Se15H23InO5 (P1) by ML-r2SCAN+rVV10 => effective hole mass 4.6 m0
trigonal SrSiBH (P3m1) by ML-r2SCAN meta-GGA => effective hole mass 0.42 m0
rhombohedral PbBi6S10 (R-3m) by ML-r2SCAN meta-GGA => effective hole mass 0.79 m0
monoclinic Ca2GaSiN (P2_1/m) by ML-r2SCAN+rVV10 => effective hole mass 0.225 m0
CaAlF5 (P21/c) by ML-r2SCAN meta-GGA => effective hole mass 15.1 m0
triclinic Sr2Cu9Se4Br6O18 (P-1) by ML-r2SCAN meta-GGA => effective hole mass 8.7 m0
monoclinic PtSn2S6 (C2) by ML-r2SCAN+rVV10 => effective hole mass 1.16 m0
Ba4CdCCl4O7 (P-1) by ML-r2SCAN meta-GGA => effective hole mass 7.1 m0
tetragonal Ba2CuO2ICl (I4mm) by ML-r2SCAN+rVV10 => effective hole mass 0.61 m0
PBr7 (Pnma) by ML-r2SCAN+rVV10 => effective hole mass 3.20 m0
Rb2MoF6 (P-3m1) by ML-r2SCAN+U => effective hole mass 19.5 m0
tetragonal ZrNI (P4/nmm) by ML-r2SCAN+rVV10 => effective hole mass 0.56 m0
tetragonal AgCuF3 (I4/mmm) by ML-r2SCAN meta-GGA => effective hole mass 4.4 m0
rhombohedral Bi2CoAlO6 (R3) by ML-r2SCAN+U => effective hole mass 2.76 m0
monoclinic Ac2Ba2O5 (C2/m) by ML-r2SCAN meta-GGA => effective hole mass 2.11 m0
triclinic V2Ge5Bi5As3O30 (P-1) by ML-r2SCAN meta-GGA => effective hole mass 2.72 m0